Output of a DFT surrogate for possibly hypothetical materials:

Compound; Symmetry; Case; Theory; Result
BaCaGdNbO6; No. 16; (0 1 1) slab; ML-RPBE; H adsorption energy (RPBE) 0.39 eV
La3Ta3Ga8Cu4Rh4; I4mm; (110) surface; an ML model of the study of adsorption in HSE06+D4 (starting from r²SCAN's structures); ΔE_ads(H2O) at the HSE06-D4 level -1.03 eV
Rh; Fm-3m; (110) surface; ML-DFT-r2SCAN; energy of chlorine adsorption with the regularized-restored SCAN (r²SCAN) functional -1.53 eV
Ba2Sr9Ca3Zn6Ag2; I4mm; (118) surface; ML-RPBE; H adsorption energy (RPBE) -0.51 eV
ZrGa3; No. 194; (0001) slab; an ML model of the study of adsorption in HSE06+D4 (starting from r²SCAN's structures); ΔE_ads(OH) at the HSE06-D4 level -0.86 eV
MgSrGe2; Pmn21; (101) surface; ML-RPBE; O adsorption energy (RPBE) -1.36 eV
Ir5Co6Ge; Immm; (123) surface; ML-DFT-r2SCAN; energy of oxygen adsorption with the regularized-restored SCAN (r²SCAN) functional -0.01 eV
Al3AsSe3; No. 8; (0 1 0) slab; an ML model of the study of adsorption in HSE06+D4 (starting from r²SCAN+rVV10's structures); ΔE_ads(CO) at the HSE06-D4 level -0.76 eV
SrLaN2; No. 12; (1 1 0) slab; ML-RPBE; H adsorption energy (RPBE) -0.61 eV
MnAlSi3Ni4Ge3; P3m1; (01-11) surface; an ML model of the study of adsorption in HSE06 (starting from r²SCAN's structures); CO adsorption energy (HSE06) -1.14 eV
AgCuZnGeS4; No. 14; (1 2 0) slab; ML-DFT-r2SCAN; energy of fluorine adsorption with the regularized-restored SCAN (r²SCAN) functional 0.13 eV
La2GeSe4; Fd-3m; (111) surface; ML-RPBE; H adsorption energy (RPBE) 0.62 eV
Sr5In2Sn; I4/mcm; (112) surface; ML-DFT-r2SCAN; energy of hydrogen adsorption with the regularized-restored SCAN (r²SCAN) functional -0.77 eV
LaBi2AgO4Br2; No. 21; (0 1 0) slab; an ML model of the study of adsorption in HSE06+D4 (starting from r²SCAN's structures); ΔE_ads(OH) at the HSE06-D4 level 1.58 eV
SbCu3Si4; No. 115; (0 0 1) slab; ML-RPBE; C adsorption energy (RPBE) 3.41 eV
La3Nd3GePbO12; Pmmm; (110) surface; ML-RPBE; H adsorption energy (RPBE) 0.03 eV
Sr2Ga2Te5; No. 61; (1 1 0) slab; an ML model of the study of adsorption in HSE06 (starting from r²SCAN's structures); hybrid-DFT (HSE06) adsorption energy for *H 0.68 eV
Hf6RhIr5; No. 12; (1 0 0) slab; ML-RPBE; S adsorption energy (RPBE) -2.41 eV
Ca2AgZn2P3; No. 194; (10-13) slab; ML-RPBE; C adsorption energy (RPBE) 4.07 eV
TlSc3N2; No. 194; (10-10) slab; ML-DFT-r2SCAN; energy of chlorine adsorption with the regularized-restored SCAN (r²SCAN) functional -2.72 eV
Sc7Au2Se2; No. 44; (1 0 5) slab; ML-DFT-r2SCAN; energy of sulfur adsorption with the regularized-restored SCAN (r²SCAN) functional -3.88 eV
InGa2Ag3Ge3; No. 3; (0 0 1) slab; ML-RPBE; H adsorption energy (RPBE) 0.29 eV
Zr2NiSn3; No. 8; (2 0 -1) slab; ML-RPBE; H adsorption energy (RPBE) -0.35 eV
Y2NiAuC; No. 123; (1 1 2) slab; ML-RPBE; C adsorption energy (RPBE) 2.16 eV
Sr2LaCoO5; No. 5; (1 0 0) slab; ML-RPBE; DFT-RPBE CO adsorption energy -0.55 eV
Ni4Ge3Se5; No. 29; (0 1 0) slab; ML-RPBE; H adsorption energy (RPBE) 0.11 eV
Nb4HN2; I4/mmm; (100) surface; an ML model of the study of adsorption in HSE06 (starting from r²SCAN's structures); hybrid-DFT (HSE06) adsorption energy for *H -0.83 eV
Nb2MoGa2; No. 127; (2 1 1) slab; ML-RPBE; O adsorption energy (RPBE) -2.01 eV
MoGa3; No. 194; (0001) slab; an ML model of the study of adsorption in HSE06+D4 (starting from r²SCAN's structures); E_ads(O) from HSE06+D4 -0.36 eV
SrPtSb; No. 187; (0001) slab; an ML model of the study of adsorption in HSE06 (starting from r²SCAN's structures); CO adsorption energy (HSE06) -0.98 eV
Hf3Fe6C8; No. 162; (11-22) slab; ML-RPBE; N adsorption energy (RPBE) -0.51 eV
RbBaHgSb; No. 216; (1 1 1) slab; an ML model of the study of adsorption in HSE06 (starting from r²SCAN+rVV10's structures); hybrid-DFT (HSE06) adsorption energy for *S -0.98 eV